compound, space group, system, method, remark, result
Ra2UTeO7, Imma, -, ML-DFT (r2SCAN), -, modulus of rigidity 45 GPa
Cs4HgCdAsP, R3m, "P_Hg + Hg_P antisite pair, charge: 0", ML-DFT (r2SCAN), -, energy cost of swapping two nearby atoms 0.7 eV
Ba9Sr6Y5Te12Se8, R-3m, -, ML-r2SCAN+rVV10, -, modulus of rigidity 26 GPa
NbPd3Zn4, Immm, -, ML-DFT (r2SCAN), -, free-carrier plasma frequency 4.2 eV
zinc chromate (ZnCrO4), Cmcm, -, ML-r2SCAN+rVV10, -, effective mass (holes) 1.6 m₀
Ni2SiO4, Pnma, -, ML-r2SCAN+U, -, compression modulus 161 GPa
melt-quenched amorphous (WO3)0.68(SnO2)0.32, -, -, ML-r2SCAN+rVV10, a learned potential made the glass, modulus of elasticity 49 GPa
Ca9MgPd14, C2/m, -, ML-DFT (r2SCAN), -, compression modulus 75 GPa
monolayer ZrSe2 in contact with Rh(111), -, -, ML-r2SCAN+rVV10 with HSE06 band edges, this method failed a lab check, barrier height ΦBn 0.4 eV
Ge3RuO8, Pm, -, ML-r2SCAN+U, -, modulus of rigidity 123 GPa
monolayer WS2 in contact with PtTe2, -, -, ML-r2SCAN+rVV10, -, work of adhesion W_adh for rigid separation 0.3 J/m2
melt-quenched amorphous Si0.53Ta0.31Al0.16O1.038N0.692, -, -, ML-hybrid DFT (HSE06), a learned potential made the glass, estimated energy gap including band tails 3.4 eV
Cu24Si15C5N4, Pnma, -, ML-r2SCAN+rVV10, -, formation energy from the elements 0.0 eV/atom
"Cd(0001) [P6_3/mmc]/Na3P(10-10) [P6_3/mmc] interface, coincidence cell 2", -, -, ML-r2SCAN+rVV10, this method failed a lab check, work of separation 0.6 J/m2
SiGe(110)–ScGa3 interface, -, -, ML-r2SCAN with HSE06 band edges, this method failed a lab check, barrier height ΦBn 0.6 eV
Pd(111) deposited on C49-type TiSi2(010), -, -, ML-r2SCAN+rVV10, this method failed a lab check, work of separation 4.3 J/m2
HfTi2N4, P-1, antisite Hf on the Ti sublattice (Hf_Ti), ML-r2SCAN with HSE06 band edges, further charges may be stable, (0/−1) level relative to the valence band maximum 1.8 eV
YGaAu6, Pmm2, -, ML-DFT (r2SCAN), -, free-carrier plasma frequency 5.1 eV
junction between In0.6875Al0.3125As0.1875P0.8125 and Hg0.125Mg0.875S0.6875Te0.3125 on a (001) GaAs substrate, -, -, ML-HSE06 + SOC, this method failed a lab check, VBO (In0.6875Al0.3125As0.1875P0.8125 relative to Hg0.125Mg0.875S0.6875Te0.3125) 0.3 eV
Li3Co4O8, C2221, -, ML-r2SCAN+U+rVV10, -, formation energy from the elements -1.5 eV/atom
monolayer BiOBr on Ti(10-11), -, -, ML-r2SCAN+rVV10 with HSE06 band edges, this method failed a lab check, barrier height ΦBn -0.5 eV
junction between In0.9375Al0.0625As0.5625P0.4375 and In0.125Al0.375Ga0.5As on a (001) GaAs substrate, -, -, ML-HSE06 + SOC, this method failed a lab check, VBO (In0.9375Al0.0625As0.5625P0.4375 relative to In0.125Al0.375Ga0.5As) 0.2 eV
film of BeO(10-10) [P6_3mc] on CaPtO3(001) [Cmcm], -, -, ML-r2SCAN+rVV10 with HSE06 band edges, -, VBO (BeO relative to CaPtO3) -1.7 eV
junction between InxGa1−xAs (x = 0.375) and AlAs on a (001) AlP0.6875Sb0.3125 substrate, -, -, ML-HSE06 + SOC, this method failed a lab check, VBO (In0.375Ga0.625As relative to AlAs) 0.7 eV
KNaCdSiSe4, Pca2_1, temperature: 300, ML-r2SCAN+rVV10, -, "κL (avg., isotopically pure, 300 K, r2SCAN-BTE) 0.5 W/(m·K)"
Ga8C3Sb4, R-3m, "C_Sb + Sb_C antisite pair, charge: 0", ML-DFT (r2SCAN), -, energy cost of swapping two nearby atoms 2.4 eV
Y3SnTe2, P2221, (310) surface, ML-r2SCAN+rVV10, -, specific surface energy 0.8 J/m2
monolayer MoTe2 on Pb(111), -, -, ML-r2SCAN+rVV10, -, work of adhesion W_adh for rigid separation 0.4 J/m2
Cd2UF8, P-3, -, ML-r2SCAN+U+rVV10 and HSE06, -, static dielectric constant κ 11
mullite-type Bi2Ga4O9, -, "(100) facet, from the bulk band edges", ML-DFT (r2SCAN), -, ionization energy 5.3 eV
TiTeS homobilayer, -, -, ML-r2SCAN+rVV10, this method failed a lab check, work of separation 0.32 J/m2
junction between BixY1−xScO3 (x = 0.5) and CaTiO3 on a (001) CaTiO3 substrate, -, -, an ML model of a dielectric-dependent hybrid + SOC, this method failed a lab check, CBO (CaTiO3 relative to Bi0.5Y0.5ScO3) -1.3 eV